Estimated by a model fitted to DFT

| formula | space group | case | functional | result |
|---|---|---|---|---|
| monoclinic hafnium oxide | P2$_{1}$/c, monoclinic | O$_{\mathrm{Hf}}$-W$_{\mathrm{Hf}}$ complex | ML-estimated HSE06 | binding energy (positive if they attract) (Fermi level at the host's own trapped hole's level) -0.23 eV |
| beta-silicon carbide | - | S$_{\mathrm{C}}$-Li$_{\mathrm{i}}$ complex | ML-estimated HSE06 | binding energy (positive if they attract) (S_C(+2) + Li_i(+1) + 2 e⁻ → S_C–Li_i(+1)) -0.4 eV |
| wurtzite GaN | P63mc | N on Ga's site next to a vacancy of Ga | surrogate HSE06 | binding energy (positive if they attract) (N_Ga(0) + v_Ga(-3) → N_Ga–v_Ga(-3)) 0.96 eV |